Machine-learning estimates, not calculations

P42/mnm MgTa2O6(101) on P2/c ScTaO4(010)
functional: estimated r2SCAN+rVV10
work per unit area to separate the interface into two free surfaces: 1.31 J/m2

NiB (110) (Cmcm)/Ra (110) (Im3̄m) junction
functional: estimated r2SCAN+rVV10
work per unit area to separate the interface into two free surfaces: 2.11 J/m2